* Sc₈RuIr₂ (#12): ML-r²SCAN plasma frequency 2.0 eV
* Ti₈Zn₂Se (#12): ML-r²SCAN plasma frequency 1.5 eV
* Ni₂AuZn₃ (#123): ML-r²SCAN plasma frequency 6.7 eV
* Sc6PAs2Zn3 (C2/m): ML-r²SCAN plasma frequency 2.5 eV
* Hf₂TaBi (#129): ML-r²SCAN plasma frequency 3.9 eV
* MnIr₂ (#12): ML-r²SCAN plasma frequency 3.3 eV
* Sc₈PtAg₂ (#12): ML-r²SCAN plasma frequency 1.5 eV
* LaNi₂Ir₁₀ (#69): ML-r²SCAN plasma frequency 3.6 eV
* Pd₅Sb₂Te₂ (#12): ML-r²SCAN plasma frequency 3.9 eV
* TiGa₂ (#194): ML-r²SCAN+rVV10, from the Fermi surface mean plasma frequency 2.2 eV
* Ag₂S (#19): ML-r²SCAN+rVV10, from the Fermi surface mean plasma frequency 0.7 eV
* BaIn₈ (#99): ML-r²SCAN plasma frequency 4.4 eV
* PdPt2Ag6 (P-62m): ML-r²SCAN plasma frequency 6.0 eV
* Mg₂ReC₂ (#62): ML-r²SCAN plasma frequency 2.9 eV
* Tb4RhIn (P-4): ML-r²SCAN plasma frequency 1.6 eV
* Pd₈Ga₂Se (#123): ML-r²SCAN plasma frequency 2.8 eV
* Sc₄Ir₃Al (#123): ML-r²SCAN plasma frequency 3.5 eV
* TiFeRh6 (P4/mmm): ML-r²SCAN plasma frequency 4.8 eV
* Y₅TiP₆ (#12): ML-r²SCAN plasma frequency 2.9 eV
* Ta7V2Cr5Mo3Ir (Immm): ML-r²SCAN plasma frequency 4.5 eV
* Y₃Cu₄In₇ (#12): ML-r²SCAN plasma frequency 3.7 eV
* SrMg2PdSn (I4mm): ML-r²SCAN plasma frequency 4.8 eV
* CaBiMn2O6 (Pmn21): ML-r²SCAN+U plasma frequency 2.8 eV
* Zr₂ScAgAsPb (#148): ML-r²SCAN plasma frequency 2.1 eV